Machine-learning estimates, not calculations

1. HfO2 (Pca21), C at an O site paired with W substituting for Hf: ML-estimated HSE06 (remark: shallow levels aren't counted) -2/-3 level relative to the VBM 5.34 eV